Hf15PbGe16 [Cm] by ML-r2SCAN meta-GGA → electronic density of states at the Fermi level N(EF) 0.27 per eV per atom
AlTi3O8 [P-4m2] by ML-r²SCAN+U → electronic density of states at the Fermi level N(EF) 0.24 per eV per atom
MnAgAs [P4/nmm] by ML-r2SCAN meta-GGA → electronic density of states at the Fermi level N(EF) 0.10 per eV per atom
YSc5Ni2 [Immm] by ML-r2SCAN meta-GGA → electronic density of states at the Fermi level N(EF) 1.0 per eV per atom
Ag2InSn [Amm2] by ML-r2SCAN meta-GGA → electronic density of states at the Fermi level N(EF) 0.33 per eV per atom
LaY12Zn16Ge18C [P2/m] by ML-r2SCAN meta-GGA → electronic density of states at the Fermi level N(EF) 0.22 per eV per atom
LaMg2Pt4Al [R-3m] by ML-r2SCAN meta-GGA → electronic density of states at the Fermi level N(EF) 0.39 per eV per atom
Cu6AsP2 [I4mm] by ML-r²SCAN+rVV10 → electronic density of states at the Fermi level N(EF) 0.31 per eV per atom
Mo3InAu12 [P4/mmm] by ML-r2SCAN meta-GGA → electronic density of states at the Fermi level N(EF) 0.48 per eV per atom
YPdIn2 [I4mm] by ML-r2SCAN meta-GGA → electronic density of states at the Fermi level N(EF) 0.36 per eV per atom
Sr2NiAsN [P4/mmm] by ML-r2SCAN meta-GGA → electronic density of states at the Fermi level N(EF) 0.32 per eV per atom
LuZn2 [Imma] by ML-r2SCAN meta-GGA → electronic density of states at the Fermi level N(EF) 0.44 per eV per atom
Sc2HfIr3 [Cmmm] by ML-r2SCAN meta-GGA → electronic density of states at the Fermi level N(EF) 0.43 per eV per atom
Ta5Nb4W [P4/mmm] by ML-r2SCAN meta-GGA → electronic density of states at the Fermi level N(EF) 1.2 per eV per atom
U2Y [Cmcm] by ML-r2SCAN meta-GGA → electronic density of states at the Fermi level N(EF) 1.3 per eV per atom
La2NiPt3Zn4 [P-42m] by ML-r2SCAN meta-GGA → electronic density of states at the Fermi level N(EF) 0.47 per eV per atom
Sr4In3 [R-3] by ML-r2SCAN meta-GGA → electronic density of states at the Fermi level N(EF) 0.57 per eV per atom
ZrMg2 [P63/mmc] by ML-r2SCAN meta-GGA → electronic density of states at the Fermi level N(EF) 0.58 per eV per atom
Fe2Co5Ni5 [P4/mmm] by ML-r2SCAN meta-GGA → electronic density of states at the Fermi level N(EF) 0.69 per eV per atom
Bi2Pd9In [P4/mmm] by ML-r2SCAN meta-GGA → electronic density of states at the Fermi level N(EF) 0.39 per eV per atom
Zn15In [P-6m2] by ML-r2SCAN meta-GGA → electronic density of states at the Fermi level N(EF) 0.21 per eV per atom
OsNi2Pt9 [P4/mmm] by ML-r2SCAN meta-GGA → electronic density of states at the Fermi level N(EF) 1.2 per eV per atom
Ca7Pt4Sn13 [P4/m] by ML-r2SCAN meta-GGA → electronic density of states at the Fermi level N(EF) 0.39 per eV per atom
LaTaGe [P4/nmm] by ML-r2SCAN meta-GGA → electronic density of states at the Fermi level N(EF) 0.40 per eV per atom